Within ML-r2SCAN+rVV10, CLa7N14Rh7Y (space group P-6m2, No. 187) is found to have a cohesive energy of the solid of 6.0 eV/atom. Within ML-r2SCAN meta-GGA, Li2Al (space group P6/mmm) is found to have a cohesive energy of the solid of 2.4 eV/atom.